* LuAuF6 (P-1), at 300 K: ML-DFT (r2SCAN) lattice contribution to thermal conductivity in the isotopically pure limit 2.30 W/m·K
* orthorhombic GaRhS3 (Pnma, #62), S antisite on the Rh site, growth conditions giving the lowest defect formation energy: ML-r²SCAN+rVV10 with HSE06 band edges (remark: further charges may be stable) E_form (E_F at midgap) 2.04 eV
* orthorhombic AlB2Ga2Re4Ti (Cmmm, #65): ML-DFT (r2SCAN) estimated bandgap energy 0.00 eV
* Pm-3m Ba3SnO(110) on Fm-3m MgO(100), fit 2: ML-r²SCAN+rVV10 (remark: this method failed a lab check) work of separation 0.29 J/m²